The numbers that follow are not calculations or measurements: all are machine-learned estimates of what the specified method would give. Some random noise has been added.

According to ML-r2SCAN, the interface segregation energy (referenced to the dopant inside the semiconductor, negative if the best interface site attracts it) for Se at a site normally held by Si at the plane of contact between AuZn and Si(110) (remark: an idealized interface) equals -2.1 eV.
Using ML-r2SCAN, we find that the segregation energy (energy change on moving the dopant from inside the semiconductor to its most stable interface site) for amorphous Ta0.7La0.3O2.2 on Si(001) with interstitial Fe at the interface (remark: an idealized interface; a learned potential made the glass) is 0.13 eV.
This section concerns the Ta2Si/Si(001) heterointerface hosting the B interstitial (remark: an idealized interface), whose dopant segregation energy (positive if the dopant prefers the semiconductor interior to every interface site) in ML-r2SCAN is -3.6 eV.
For reference, the ML-r2SCAN segregation energy (final minus initial energy as the dopant leaves the semiconductor interior for the best interface site) for YSb on Si(001) with the C interstitial at the interface (remark: an idealized interface) is -2.44 eV.
The ML-r2SCAN functional places the interfacial dopant segregation energy for B on a host lattice site in the interfacial region of SrSi/Si(110) (remark: an idealized interface) at -0.55 eV.
This section concerns Pt at an interstitial site at the SiGe(001) face beneath a layer of Hf (hcp) (remark: an idealized interface), whose bulk-to-interface transfer energy (dopant energy at the best interface site minus that in the semiconductor) in ML-r2SCAN is -3.3 eV.
ML-r2SCAN puts the segregation energy (dopant energy at the best interface site minus that inside the semiconductor) for a single C atom replacing Si in the interfacial region of Mn5Ge3 (Mn5Si3 type)/SiGe(110) (remark: an idealized interface) at about -1.39 eV.
Density functional theory with ML-r2SCAN puts the segregation energy (minimum dopant energy over interface sites minus its energy within the semiconductor) for a single P atom replacing Si at the plane of contact between Ta2AlC and Si(111) (remark: an idealized interface) at about -0.96 eV.
Here the dopant segregation energy for an extra Cr atom between lattice sites at the interface of Ta on Ge(001) (remark: an idealized interface) is given by ML-r2SCAN as -2.56 eV.
For the Ni interstitial at the interface that Si(111) forms with YTe (relaxed from COD 9008769) (remark: an idealized interface), we find the ML-r2SCAN segregation energy (minimum dopant energy over interface sites minus its energy within the semiconductor) to be -0.85 eV.
Next is Sn on a host lattice site in the interfacial region of amorphous ZrO1.71N0.19/SiGe3(001) (remark: an idealized interface; a learned potential made the glass), where ML-r2SCAN puts the interfacial segregation energy (energy at the preferred interface site, taking the semiconductor interior as zero) at 0.4 eV.
For an extra Cl atom between lattice sites sitting between the amorphous Hf2La2O7 film and the Si(001) surface (remark: an idealized interface; a learned potential made the glass), we find the ML-r2SCAN segregation energy per dopant atom to be -3.69 eV.
The ML-r2SCAN data give the segregation energy (energy change on moving the dopant from inside the semiconductor to its most stable interface site) for interstitial S sitting between the YGa2 film and the SiGe(110) surface (remark: an idealized interface) as -3.41 eV.
We consider one Ti atom in an interstitial position at the plane of contact between Pb and SiGe(110) (remark: an idealized interface), for which the ML-r2SCAN segregation energy (final minus initial energy as the dopant leaves the semiconductor interior for the best interface site) is -1.47 eV.
The table lists the ML-r2SCAN dopant segregation energy (best interface site relative to the semiconductor interior, negative if the interface is preferred) for substitutional S located at the SiGe(110)/Mo3Si boundary (remark: an idealized interface) as about -2.20 eV.
